AlCu5Zn2 (P4/mmm) / ML-DFT-r2SCAN / transverse elastic wave velocity v_t: 2.31 km s⁻¹